Estimates, from a fitted model

Columns: ML-estimated shear sound velocity [km/s]; ML-estimated energy of formation [eV per atom]; ML-estimated Debye temperature [K]; ML-estimated total thermal conductivity [W/(cm K)]; ML-estimated maximum zone-centre phonon frequency [cm-1]
Hf₃AlCN: 3.42 -1.2 429 0.175 629
CAu₄: 1.30 0.46 155 0.250 494
TbOsPO [P4/nmm, No. 129]: 2.74 -2.0 346 0.089 586
AgTe2Yb: 1.58 -1.0 162 0.0080 140
GePt₃: 1.78 -0.40 237 0.0150 213
CsFeVO₄: 2.25 -2.2 271 0.0201 898
LuRu₀.₉₆Co₀.₀₄Sb: 2.31 -0.74 259 0.085 228
CuSbSO: 2.38 -0.74 299 0.0122 524
La₂ErC: 1.93 -0.29 190 0.084 316
ScLa₂: 1.77 -0.06 176 0.097 160
MgNi3C0.2425N0.7275: 3.21 -0.28 359 0.156 692
ErB₂Ge₂: 3.08 -0.47 389 0.263 705
CsBe₃: 2.86 0.21 312 0.177 680
BaCuSb: 2.30 -0.75 250 0.0258 166